| Formula | Space group | System | Method | Remark | Result |
|---|---|---|---|---|---|
| (Ca,Pr)Ox-inserted amorphous SiO2/HfO2 (inserted cations: 75% Ca, 25% Pr) | - | - | ML-r2SCAN | a learned potential made the glass; this method failed a lab check; the HfO2 is largely crystalline | ΔVT -0.824 V |
| SrTiO3(100)/Cu2SnTe3(010) interface | - | - | ML-r2SCAN+rVV10 | this method failed a lab check | work of separation per unit area 0.41 J/m² |
| FePt6Ga | P4/mmm | - | ML-r2SCAN | - | ωp 4.16 eV |
| Nb5Si3 on SiGe(110) | - | - | ML-r2SCAN | - | specific interfacial energy 1.38 J/m² |
| Ti18ZnIn4Au | Pmm2 | - | ML-r2SCAN | - | incompressibility 112 GPa |
| K2MgZr2Se6 | C2/m | neutral vacant Mg site, Mg-rich | ML-r2SCAN+rVV10 | - | E_form 5.17 eV |
| (011)-oriented Ir3Ge2Te surface | Pnma | - | ML-r2SCAN+rVV10 | - | vacuum work function 4.74 eV |
| junction between GaSb and In0.25Ga0.75As0.375Sb0.625 (substrate: InP(001)) | - | - | ML-HSE06 + spin-orbit coupling | this method failed a lab check | conduction band discontinuity ΔEc (positive if higher in In0.25Ga0.75As0.375Sb0.625) -0.45 eV |
| Mg2ZrO4 | Pbam | - | ML-r2SCAN+U | - | predicted E_gap 4.51 eV |
| NaCaScI6 | P-31c | - | ML-r2SCAN+rVV10 | - | hole effective mass mp* 1.27 m_e |
| In(101) bonded to Ca-terminated CaSnO3(010) (orthorhombic perovskite structure) | - | - | ML-r2SCAN+rVV10 | this method failed a lab check | interface separation energy 0.71 J/m² |
| (001)-oriented TmFe6Ge6 surface | I-4m2 | - | ML-r2SCAN | - | vacuum work function 4.50 eV |